Approximate values from a learned model for real and hypothetical materials:

an ML model of the study of adsorption in HSE06 (starting from r²SCAN's structures) run on tetragonal Y₂FeAgC (P4/mmm, no. 123), (1 1 2)-oriented surface finished: energy of adsorption of COOH from the Heyd–Scuseria–Ernzerhof (HSE06) functional = -2.54 eV
ML-r²SCAN+rVV10 with HSE06 band edges run on YScSe3 (C2/m), Zr on Y's site, in the growth that favours it most (remark: further charges may be stable) finished: defect formation energy with EF halfway between the VBM and CBM = -0.32 eV